Machine-learning estimates, not calculations

compound; functional; remark; W_sep [J/m^2]
Pm-3m SrHg (111)/P4/mmm TaRu (101) stack; ML-r2SCAN+rVV10; -; 2.2
Cmcm ScGe (001)/Cmc21 Gd3GaO6 (110) stack; ML-r2SCAN+rVV10; this method failed a lab check: work of separation; 1.5